Formula & Theory & Remark & Effective work function of the metal on the dielectric [eV] \\
\hline
crystalline Ti3HfN4/a-HfO2 gate stack & ML-r²SCAN & a learned potential made the glass; this method failed a lab check & 3.61 \\
CuRu/a-Al2O3 gate stack & ML-r²SCAN & a learned potential made the glass; this method failed a lab check & 4.19 \\
crystalline NbSn/a-Al2O3 gate stack & ML-r²SCAN & a learned potential made the glass; this method failed a lab check & 4.39 \\
Re3Hf/a-HfO2 gate stack & ML-r²SCAN & a learned potential made the glass; this method failed a lab check & 3.76 \\
RuIn on amorphous Al2O3 & ML-r²SCAN & a learned potential made the glass; this method failed a lab check & 4.03 \\
Ir3Ta/a-HfO2 gate stack & ML-r²SCAN & a learned potential made the glass; this method failed a lab check & 4.41 \\
Au3Mo/a-HfSiO4 gate stack, with 7 O/nm² at the interface & ML-r²SCAN & a learned potential made the glass; this method failed a lab check & 5.97 \\
Ba3Ir/a-Al2O3 gate stack, with 4.5 O/nm² at the interface & ML-r²SCAN & a learned potential made the glass; this method failed a lab check & 3.11 \\
crystalline TiAlN2/a-ZrO2 gate stack, with 2 O/nm² at the interface & ML-r²SCAN & a learned potential made the glass; this method failed a lab check & 3.81 \\
crystalline HfRu/a-ZrO2 gate stack, with 2 O/nm² at the interface & ML-r²SCAN & a learned potential made the glass; this method failed a lab check & 3.71 \\
crystalline W3TiN4/a-Al2O3 gate stack, with 7 O/nm² at the interface & ML-r²SCAN & a learned potential made the glass; this method failed a lab check & 5.68 \\
SnTa/a-ZrO2 gate stack, with 7 O/nm² at the interface & ML-r²SCAN & a learned potential made the glass; this method failed a lab check & 4.28 \\
largely disordered NiZr/a-ZrO2 gate stack & ML-r²SCAN & a learned potential made the glass; this method failed a lab check & 3.64 \\
crystalline W3TiN4 on amorphous HfO2 & ML-r²SCAN & a learned potential made the glass; this method failed a lab check & 4.21 \\
Al3Ca/a-SiO2 gate stack & ML-r²SCAN & a learned potential made the glass; this method failed a lab check & 3.13 \\
Sb3Ir/a-HfO2 gate stack & ML-r²SCAN & a learned potential made the glass; this method failed a lab check & 4.76 \\
BiGa/a-HfO2 gate stack & ML-r²SCAN & a learned potential made the glass; this method failed a lab check & 4.09 \\
largely disordered PbCr/a-HfO2 gate stack & ML-r²SCAN & a learned potential made the glass; this method failed a lab check & 4.04 \\
Rh3Al on amorphous Al2O3 & ML-r²SCAN & a learned potential made the glass; this method failed a lab check & 4.62 \\
crystalline Al3Tl/a-HfO2 gate stack, with 2 O/nm² at the interface & ML-r²SCAN & a learned potential made the glass; this method failed a lab check & 3.56 \\
LuZr/a-Al2O3 gate stack & ML-r²SCAN & a learned potential made the glass; this method failed a lab check & 3.46 \\
CdTi/a-Al2O3 gate stack, with 4.5 O/nm² at the interface & ML-r²SCAN & a learned potential made the glass; this method failed a lab check & 3.96 \\
Rh3Ta/a-ZrO2 gate stack & ML-r²SCAN & a learned potential made the glass; this method failed a lab check & 4.44 \\
crystalline W3ZrN4 on amorphous ZrO2 & ML-r²SCAN & a learned potential made the glass; this method failed a lab check & 4.24 \\